Neural-network predictions for known or invented materials

With ML-DFT (r2SCAN), we obtain for Mg4Zn3Br13Cl (R3m) an optical dielectric constant of 3.30. With ML-hybrid DFT (HSE06), we obtain for Tl2InTaS5 (R32) an optical dielectric constant of 7.95. With ML-hybrid DFT (HSE06), we obtain for barium hexafluoroantimonate (R3m) an optical dielectric constant of 2.03. Calculations on Sr5PdNb36O96 (Pm) with ML-hybrid DFT (HSE06) yield an optical dielectric constant of 4.45. With ML-r2SCANh, we obtain for strontium dioxide (I4/mmm) an optical dielectric constant of 2.97. Calculations on BaAuGaSe3 (Pccn) with ML-r2SCANh yield an optical dielectric constant of 6.25. Calculations on Zn4MoO7 (R3) with ML-DFT (r2SCAN) yield an optical dielectric constant of 4.55. With ML-DFT (r2SCAN), we obtain for RbBa2HfO4F (I4/mcm) an optical dielectric constant of 3.23. With ML-hybrid DFT (HSE06), we obtain for BiB2S4 (P4/nnc) an optical dielectric constant of 6.95. Calculations on ordered Cs0.5Li0.5Cl (Cmcm) with ML-hybrid DFT (HSE06) yield an optical dielectric constant of 2.52. Calculations on Li10Mg4O9 (P4_2/nmc) with ML-DFT (r2SCAN) yield a r2SCAN electronic dielectric constant of 2.76. With ML-hybrid DFT (HSE06), we obtain for LaTaO4 (P2/c) an optical dielectric constant of 4.08. With ML-hybrid DFT (HSE06), we obtain for Ca3Y3N5 (P-1) an optical dielectric constant of 6.02. With ML-hybrid DFT (HSE06), we obtain for Cs4SnGe6PbO18 (P63/m) an optical dielectric constant of 2.98. With ML-HSE06, on the structure from r2SCAN+rVV10, we obtain for LiZn2InTe4 (Cmcm) a high-frequency dielectric constant (HSE06) of 6.89. Calculations on sodium vanadium trioxide (Pbcm) with ML-DFT (r2SCAN) yield a r2SCAN electronic dielectric constant of 3.21. With ML-hybrid DFT (HSE06), we obtain for ZnMnCr4O8 (F-43m) an optical dielectric constant of 4.44. Calculations on CuInAl4Se8 (C2) with ML-DFT (r2SCAN) yield a r2SCAN electronic dielectric constant of 6.34. Calculations on K2LaAtO6 (Fm-3m) with ML-DFT (r2SCAN) yield an optical dielectric constant of 4.06. With ML-DFT (r2SCAN), we obtain for LuSeCl (Pmmn) a r2SCAN electronic dielectric constant of 4.66. With ML-r2SCAN and HSE06, we obtain for Sr2CoHfO6 (C2/c) an optical dielectric constant of 5.52. Calculations on K3AlSe3 (R3m) with ML-r2SCAN and r2SCAN+rVV10 yield an optical dielectric constant of 3.57. Calculations on Ca3V6FeO19 (P21/c) with ML-hybrid DFT (HSE06) yield an optical dielectric constant of 3.97. With ML-r2SCANh, we obtain for Ca4Ta2Se9 (P-3c1) an optical dielectric constant of 6.80. With ML-DFT (r2SCAN), we obtain for HfCN2 (I-42d) an optical dielectric constant of 5.68. Calculations on Ca9Sb4Te16P2Se8 (R-3m) with ML-DFT (r2SCAN) yield a r2SCAN electronic dielectric constant of 10.5. With ML-DFT (r2SCAN), we obtain for Cs6CdTl6Sn6 (R-3) an optical dielectric constant of 11.3. Calculations on Cd2V3O9 (Cc) with ML-r2SCAN+U and HSE06 yield an optical dielectric constant of 4.27. With ML-r2SCANh, we obtain for Mg2SiO4 (Pnma) an optical dielectric constant of 2.69. Calculations on tantalum dioxide fluoride (Cmcm) with ML-DFT (r2SCAN) yield a r2SCAN electronic dielectric constant of 3.89. With ML-hybrid DFT (HSE06), we obtain for RbBaAg2PO10 (P-1) an optical dielectric constant of 3.61. With ML-DFT (r2SCAN), we obtain for aurous bromide (P4_2/ncm) a r2SCAN electronic dielectric constant of 5.51.